Task: estimate the ML-DFT (r2SCAN) result for AlPt7RhAu7 [No. 83].
Answer: K_0 208 GPa

Task: estimate the ML-r2SCAN+rVV10 result for a-In2O3-Al2O3-ZnO (29.1 mol% ZnO and 22.2 mol% Al2O3, balance In2O3) (remark: a learned potential made the glass).
Answer: per-atom formation energy -2.1 eV atom⁻¹

Q: What does ML-DFT (r2SCAN) give for ordered Ba0.5Sr0.125Ca0.375 [No. 31]?
A: The K_0 is 11 GPa.

Q: What does an ML model of a dielectric-dependent hybrid + spin-orbit coupling give for the LaIn0.5Al0.5O3/SrTi0.75Hf0.25O3 interface grown on SrHf0.25Ti0.75O3(001) (remark: this method failed a lab check)?
A: The valence-band offset (first layer minus the second layer) is -0.2 eV.

Q: What does ML-DFT (r2SCAN) give for HfZr14ScBN19 [No. 164]?
A: The K_0 is 230 GPa.

Q: What does ML-r2SCAN+rVV10 give for C10H9NO2Se [No. 2] (remark: without LO-TO splitting)?
A: The highest phonon wavenumber at q = 0 (without LO–TO splitting) is 3183 cm⁻¹.

Task: estimate the ML-DFT (r2SCAN) result for SiO2/HfO2 (amorphous, oxide dipole layer with Na/Eu = 75/25) (remark: a learned potential made the glass; this method failed a lab check; the HfO2 is largely crystalline).
Answer: change in threshold voltage -1.35 V

Q: What does ML-DFT (r2SCAN) give for Ta2Zn4CuPd3 [R-3m]?
A: The formation enthalpy is -0.2 eV atom⁻¹.

Task: estimate the ML-r2SCAN with HSE06's shift result for a-Bi0.8Ti0.16La0.04O1.58 (remark: a learned potential made the glass; this method failed a lab check).
Answer: estimated optical band gap E_g from the Tauc plot 3.2 eV

Q: What does ML-DFT (r2SCAN) give for the (010) face of BaCu5In3 [No. 63]?
A: The work function Φ is 3.4 eV.

Q: What does ML-DFT (r2SCAN) give for NH4SmI4 [No. 13]?
A: The ε_s is 8.

Q: What does ML-r2SCAN+rVV10 with HSE06 band edges give for lead on the bismuth site (Pb_Bi) in Bi2Te2Se [No. 166] (remark: further charges may be stable)?
A: The (0/-) acceptor level above the valence band is 0.0 eV.

Task: estimate the ML-r2SCAN+rVV10 result for the (110) face of GaCu2S [No. 63].
Answer: specific surface energy 0.6 J/m²

Task: estimate the ML-DFT (r2SCAN) result for the (0001) face of CaY2PbC2Cl2 [No. 186].
Answer: ionization potential (IP) 4.7 eV

Task: estimate the ML-hybrid DFT (HSE06) result for LiInTeS [No. 9].
Answer: high-frequency dielectric constant 5.6

Q: What does ML-DFT (r2SCAN) give for a ScRe2 contact on Si (001), with segregated Sb?
A: The interface energy is 0.5 J/m².

Q: What does ML-r2SCANh give for Sc2WN4 [No. 164]?
A: The ε_s is 17.

Q: What does ML-DFT (r2SCAN) give for the (001) face of Cu4WO5 [No. 129]?
A: The specific surface energy is 0.4 J/m².

Q: What does ML-r2SCAN+rVV10 with HSE06 band edges give for Co(0001) on BaO(110) (rock salt structure)?
A: The Schottky barrier Φ_n is 0.5 eV.

Task: estimate the ML-DFT (r2SCAN) result for a-Sc0.77Ta0.17Si0.06O1.7 (remark: a learned potential made the glass).
Answer: estimated E_g including tail states 3.9 eV

Q: What does ML-DFT (r2SCAN) give for a-Nb2O5-HfO2 (36.1 mol% Nb2O5, balance HfO2) (remark: a learned potential made the glass)?
A: The static relative permittivity is 20.

Task: estimate the ML-DFT (r2SCAN) result for CrFe2Ni [No. 139].
Answer: plasma frequency 4.7 eV

Q: What does ML-r2SCAN with HSE06 band edges give for a Zr2Ag contact on 3C-SiC (001) (remark: this method failed a lab check)?
A: The Schottky barrier Φ_n is 0.3 eV.

Q: What does ML-r2SCAN+rVV10 with HSE06 band edges give for a MgRh2O4 (110) (Fd-3m)/GaAs (110) (F-43m) stack?
A: The valence-band offset (film minus the substrate) is -1.1 eV.